Machine-learning estimates, not calculations

formula & case & method & remark & charge-state transition level (0/-1) referenced to the VBM [eV] \\
\hline
m-hafnia & Zr–Nb defect pair (ZrHf–NbHf) & ML-predicted HSE & shallow levels aren't counted & 4.5 \\